# A fitted model's guesses (not simulated directly)

ML-hybrid DFT (HSE06) run on KSrCl₃ (I4mm, tetragonal) finished: predicted electronic band gap = 6.24 eV
ML-hybrid DFT (HSE06) run on NiMn₃Sb₁₂ (R3̄, rhombohedral) finished: predicted electronic band gap = 0.00 eV
ML-hybrid DFT (HSE06) run on TlSO₂F (P2₁/m, monoclinic) finished: predicted electronic band gap = 4.53 eV
ML-hybrid DFT (HSE06) run on FeTi₆SbO₁₆ (Pmmm, orthorhombic) finished: predicted electronic band gap = 3.08 eV